monoclinic BaBi$_{2}$WO$_{7}$ [#14] / ML-DFT-r2SCAN / formation energy per atom: -2.10 eV atom⁻¹